Calculated results with some random noise added

When the C_Si-Ti_Si complex in 4H-SiC (space group P63mc) is calculated with approximate HSE06, the transition level above valence band (0/-1) is 3.41 eV.